Neural-network predictions for possibly hypothetical materials.

triclinic Cs2NaLuAl2V8Ag14O46 (space group P1) | ML-r2SCAN+U+rVV10 | estimated minimum vertical gap between the valence and conduction bands: 0.82 eV